Estimates for ideal, clean interfaces

| compound | functional | remark | result |
|---|---|---|---|
| Hf3AlN (010)/KO (110) interface | surrogate r2SCAN+rVV10 | this method failed a lab check: work of separation | work of interfacial separation 1.94 J/m² |
| I4/mmm Pt2Si(100) on I-42d AgGaS2(101) | surrogate r2SCAN+rVV10 | this method failed a lab check: work of separation | work of interfacial separation 1.33 J/m² |
| Fm-3m Pb(111) on R3m NiS(02-21) | surrogate r2SCAN+rVV10 | - | work of interfacial separation 1.17 J/m² |
| TiO2 (110) [P42/mnm]/NaScO2 (0001) interface | surrogate r2SCAN+rVV10 | - | work of interfacial separation 0.56 J/m² |
| Tl(0001) on Si-ended Ti3SiC2(0001) (312 MAX structure) | surrogate r2SCAN+rVV10 | this method has passed no lab check, and failed one on pairs that react | work of separation (WoS) 1.31 J/m² |
| CuAu(101) on TaN(11−20) (ε-TaN structure) | surrogate r2SCAN+rVV10 | this method has passed no lab check, and failed one on pairs that react | work of separation (WoS) 1.57 J/m² |
| Cu (111)/MgGeN2 (120) interface | surrogate r2SCAN+rVV10 | this method failed a lab check: work of separation | work of interfacial separation 2.03 J/m² |
| P4/mmm Ba2Nb5O9(001) on P63/mmc NiSb(10-11) | surrogate r2SCAN+rVV10 | - | work of interfacial separation 1.44 J/m² |
| Fm-3m YH2(111) on F-43m AlP(110) | surrogate r2SCAN+rVV10 | this method failed a lab check: work of separation | work of interfacial separation 1.23 J/m² |
| Pt (111)/Fe2O3 (0001) interface | surrogate r2SCAN+rVV10 | this method failed a lab check: work of separation | work of interfacial separation 1.9 J/m² |
| Cu2CdSnS4 (001)/Cu3NbSe4 (110) interface | surrogate r2SCAN+rVV10 | - | work of interfacial separation 0.53 J/m² |
| PdTe2 (0001)/BaCu2Se2 (101) interface | surrogate r2SCAN+rVV10 | this method failed a lab check: work of separation | work of interfacial separation 0.72 J/m² |